Estimated by a model fitted to DFT

ML-predicted r²SCAN+rVV10 predicts that an InTe (111) (Fm-3m)/PtCoO2 (0001) (R-3m) stack has a work of separation of 3.2 J/m^2. ML-predicted r²SCAN+rVV10 predicts that a V2AlC (0001) (P63/mmc)/WN (0001) (P-6m2) stack has a work of separation of 7.4 J/m^2. ML-predicted r²SCAN+rVV10 predicts that a Zn (0001) (P63/mmc)/CdCN2 (11-20) (R-3m) stack (remark: this method failed a lab check: work of separation) has a work of separation of 0.8 J/m^2. ML-predicted r²SCAN+rVV10 predicts that a BiInO3 (100) (Pna21)/BaTiO3 (11-20) (R3m) stack has a work of separation of 2.3 J/m^2. ML-predicted r²SCAN+rVV10 gives a MgAg (100) (Pm-3m)/Ca2Ta2O7 (100) (Fd-3m) stack (remark: this method failed a lab check: work of separation) a work of separation of 0.9 J/m^2. ML-predicted r²SCAN+rVV10 gives a TiAl (101) (P4/mmm)/Pt2Si (101) (I4/mmm) stack a work of separation of 3.4 J/m^2. ML-predicted r²SCAN+rVV10 gives a CdS (110) (F-43m)/BiInO3 (010) (Pna21) stack a work of separation of 1.2 J/m^2. ML-predicted r²SCAN+rVV10 gives an YSi2 (103) (I41/amd)/Cu3AsS4 (110) (Pmn21) stack (remark: this method failed a lab check: work of separation) a work of separation of 1.3 J/m^2. ML-predicted r²SCAN+rVV10 predicts that an InGaAs2 (100) (P-4m2) [zincblende (110)]/Ga2O3 (100) (C2/m) stack has a work of separation of 0.4 J/m^2. ML-predicted r²SCAN+rVV10 predicts that an Al3Sc (111)/CaF2 (110) stack (remark: this method failed a lab check: a work of adhesion's change between two substrates) has a work of separation of 0.6 J/m^2. ML-predicted r²SCAN+rVV10 gives Pm-3n Nb3Au(100) on R-3 ZnTiO3(10-14) (remark: this method failed a lab check: work of separation) a work of separation of 2.3 J/m^2. ML-predicted r²SCAN+rVV10 predicts that a TiN (001)/CaO (001) stack (remark: this method failed a lab check: a work of adhesion's change between two substrates) has a work of separation of 0.7 J/m^2. ML-predicted r²SCAN+rVV10 gives a TaSe3 (001) (P21/m)/Nb3S4 (10-10) (P63/m) stack a work of separation of 1.6 J/m^2. ML-predicted r²SCAN+rVV10 predicts that a Zr2Se (100) (Pnnm)/KTbS2 (0001) (R-3m) stack (remark: this method failed a lab check: work of separation) has a work of separation of 0.3 J/m^2. ML-predicted r²SCAN+rVV10 gives a Sr (001)/ScN (001) stack (remark: this method failed its lab check) a work of separation of 0.8 J/m^2. ML-predicted r²SCAN+rVV10 predicts that P63/mmc MnBi(10-10) on P63cm YInO3(10-10) (remark: this method failed a lab check: work of separation) has a work of separation of 0.9 J/m^2.